These calculated values have been blurred a little, so none is exact.

This section concerns a Σ9(221) grain boundary in Co with S in hole 1, whose segregation energy normalized by the number of defects in approximate r2SCAN is -0.9 eV.
For the segregation energy normalized by the number of defects of a Σ11(332) grain boundary in Rh, second form, with C in hole 1 and S for its roomy atom and C for its tight atom, approximate r2SCAN yields -0.62 eV.
Our approximate LDA (VASP, on a learned potential's structure, mesh ang: 32) estimate of the segregation energy normalized by the number of defects for a Σ27(115) grain boundary in Ir with B at interstitial site 1, substitutional S at the loose site and substitutional Si at the tight site is about -1.56 eV.
Density functional theory with approximate r2SCAN (VASP, on a learned potential's structure, coarse mesh) puts the segregation energy normalized by the number of defects for a Σ5(100) twist grain boundary in Mo (structure 2) with a vacancy at the compressed site at -1.98 eV.
Method: approximate r2SCAN (Ansatz, relaxing); property: segregation energy normalized by the number of defects; structure: a (10-11) grain boundary in Ru with S for its roomy atom and S for its tight atom, in a 2-fold cell; value: -1.0 eV.
With the approximate r2SCAN functional, the segregation energy normalized by the number of defects for a (10-12) grain boundary in Ru with a vacancy at the tight site works out to about -2.19 eV.
Using approximate r2SCAN, we find that the segregation energy normalized by the number of defects for a Σ13(320) grain boundary in Mo with B in hole 1 is -3.21 eV.
Method: approximate r2SCAN (VASP, on a learned potential's structure, cutoff ev: 450, mesh ang: 32, semicore: True); property: segregation energy normalized by the number of defects; structure: a Σ5(310) boundary in Mo with S segregated interstitially at both position 1 and position 3; value: about -2.41 eV.
The predicted segregation energy normalized by the number of defects for a Σ9(221) grain boundary in Ir with Cl for its roomy atom and Cl for its tight atom, using approximate r2SCAN, is about -3.0 eV.
With approximate r2SCAN, the segregation energy normalized by the number of defects for a Σ3 twist (110) grain boundary in Cu, second form, with its roomy atom taken out and its tight atom taken out, in a 3-fold cell is about -0.41 eV.
The predicted segregation energy normalized by the number of defects for a Σ = 7 (123) iridium grain boundary with one chlorine solute atom on its most confined substitutional site, using approximate r2SCAN (Ansatz, relaxing), is about -1.65 eV.
